AlGaAs (Al fraction 0.25)–InAlP (In fraction 0.375) heterointerface on a (110) Ge substrate by ML-HSE06 with spin–orbit coupling (remark: this method failed a lab check) -> conduction-band edge of In0.375Al0.625P above that of Al0.25Ga0.75As -0.12 eV
ZnMgSe (Zn fraction 0.375)–In0.375Al0.1875Ga0.4375As0.5P0.5 heterointerface on a (110) InP substrate by ML-HSE06 with spin–orbit coupling (remark: this method failed a lab check) -> conduction-band edge of In0.375Al0.1875Ga0.4375As0.5P0.5 above that of Zn0.375Mg0.625Se -0.43 eV